compound, functional, remark, result
a-In0.9Ta0.1O1.6 gate dielectric on AlGaAs2, ML-r2SCAN with hybrid band edges, a learned potential made the glass; this method failed a lab check, conduction-band offset ΔEc (In0.9Ta0.1O1.6 relative to AlGaAs2) -1.5 eV
amorphous Ta0.7Ho0.3O2.2 on monolayer MoTe2, ML-r2SCAN with hybrid band edges, a learned potential made the glass; this method failed a lab check; 4f levels left out, conduction-band offset ΔEc (Ta0.7Ho0.3O2.2 relative to MoTe2) 1.1 eV
a-Y0.7Nd0.3O1.5 gate dielectric on GaN, ML-r2SCAN with hybrid band edges, a learned potential made the glass; this method failed a lab check; 4f levels left out, conduction-band offset ΔEc (Y0.7Nd0.3O1.5 relative to GaN) 1.4 eV
a-Zr0.5Si0.5O1.71N0.19 gate dielectric on Si3Ge, ML-r2SCAN with hybrid band edges, a learned potential made the glass; this method failed a lab check, conduction-band offset ΔEc (Zr0.5Si0.5O1.71N0.19 relative to Si3Ge) 1.8 eV
a-Ga0.7Si0.3O1.2N0.3 gate dielectric on 4H-SiC, ML-r2SCAN with hybrid band edges, a learned potential made the glass; this method failed a lab check, conduction-band offset ΔEc (Ga0.7Si0.3O1.2N0.3 relative to 4H-SiC) -0.3 eV
amorphous Hf0.8Ba0.2O1.8 on GaN, ML-r2SCAN with hybrid band edges, a learned potential made the glass; this method failed a lab check, conduction-band offset ΔEc (Hf0.8Ba0.2O1.8 relative to GaN) 2.0 eV
a-Hf0.7Sc0.3O1.85 gate dielectric on GaN, ML-r2SCAN with hybrid band edges, a learned potential made the glass; this method failed a lab check, conduction-band offset ΔEc (Hf0.7Sc0.3O1.85 relative to GaN) 1.8 eV
amorphous In0.9Al0.1O1.5 on Ge, ML-r2SCAN with hybrid band edges, a learned potential made the glass; this method failed a lab check, conduction-band offset ΔEc (In0.9Al0.1O1.5 relative to Ge) -0.6 eV
a-Si0.7Nb0.3O2.15 gate dielectric on InP, ML-r2SCAN with hybrid band edges, a learned potential made the glass; this method failed a lab check, conduction-band offset ΔEc (Si0.7Nb0.3O2.15 relative to InP) 2.3 eV
a-AlGaO3 gate dielectric on 1L-WSe2, ML-r2SCAN with hybrid band edges, a learned potential made the glass; this method failed a lab check, conduction-band offset ΔEc (AlGaO3 relative to WSe2) 0.1 eV
a-In0.8Ti0.2O1.6 gate dielectric on 4H-SiC, ML-r2SCAN with hybrid band edges, a learned potential made the glass; this method failed a lab check, conduction-band offset ΔEc (In0.8Ti0.2O1.6 relative to 4H-SiC) -1.8 eV
a-B0.7Tm0.3O1.5 gate dielectric on 4H-SiC, ML-r2SCAN with hybrid band edges, a learned potential made the glass; this method failed a lab check; 4f levels left out, conduction-band offset ΔEc (B0.7Tm0.3O1.5 relative to 4H-SiC) 2.1 eV
a-Ca0.8Nb0.2O1.11N0.12 gate dielectric on 4H-SiC, ML-r2SCAN with hybrid band edges, a learned potential made the glass; this method failed a lab check, conduction-band offset ΔEc (Ca0.8Nb0.2O1.11N0.12 relative to 4H-SiC) -0.6 eV
a-Dy0.8Si0.2O0.97N0.42 gate dielectric on GaN, ML-r2SCAN with hybrid band edges, a learned potential made the glass; this method failed a lab check; 4f levels left out, conduction-band offset ΔEc (Dy0.8Si0.2O0.97N0.42 relative to GaN) 1.4 eV
amorphous Ta0.6Mg0.4O1.9 on InP, ML-r2SCAN with hybrid band edges, a learned potential made the glass; this method failed a lab check, conduction-band offset ΔEc (Ta0.6Mg0.4O1.9 relative to InP) 2.3 eV
a-Ta0.7Ca0.3O1.25N0.53 gate dielectric on GaN, ML-r2SCAN with hybrid band edges, a learned potential made the glass; this method failed a lab check, conduction-band offset ΔEc (Ta0.7Ca0.3O1.25N0.53 relative to GaN) 1.0 eV
a-La0.5Al0.5O1.09N0.27 gate dielectric on 1L-MoSe2, ML-r2SCAN with hybrid band edges, a learned potential made the glass; this method failed a lab check, conduction-band offset ΔEc (La0.5Al0.5O1.09N0.27 relative to MoSe2) 2.6 eV
amorphous Ta0.7Zr0.3O2.35 on GaN, ML-r2SCAN with hybrid band edges, a learned potential made the glass; this method failed a lab check, conduction-band offset ΔEc (Ta0.7Zr0.3O2.35 relative to GaN) 1.3 eV
amorphous Ti0.9Zr0.1O2 on GaN, ML-r2SCAN with hybrid band edges, a learned potential made the glass; this method failed a lab check, conduction-band offset ΔEc (Ti0.9Zr0.1O2 relative to GaN) 0.6 eV
a-Sc0.8Si0.2O1.6 gate dielectric on 4H-SiC, ML-r2SCAN with hybrid band edges, a learned potential made the glass; this method failed a lab check, conduction-band offset ΔEc (Sc0.8Si0.2O1.6 relative to 4H-SiC) 1.1 eV
amorphous B0.6Ta0.4O1.9 on monolayer WSe2, ML-r2SCAN with hybrid band edges, a learned potential made the glass; this method failed a lab check, conduction-band offset ΔEc (B0.6Ta0.4O1.9 relative to WSe2) 0.6 eV
a-Tb2O3 gate dielectric on Si3Ge, ML-r2SCAN with hybrid band edges, a learned potential made the glass; this method failed a lab check; 4f levels left out, conduction-band offset ΔEc (Tb2O3 relative to Si3Ge) 1.7 eV
a-Ti0.7Zr0.3O2 gate dielectric on Ga2AsP, ML-r2SCAN with hybrid band edges, a learned potential made the glass; this method failed a lab check, conduction-band offset ΔEc (Ti0.7Zr0.3O2 relative to Ga2AsP) 0.3 eV
a-Nd0.8Ta0.2O1.7 gate dielectric on Si, ML-r2SCAN with hybrid band edges, a learned potential made the glass; this method failed a lab check; 4f levels left out, conduction-band offset ΔEc (Nd0.8Ta0.2O1.7 relative to Si) 1.7 eV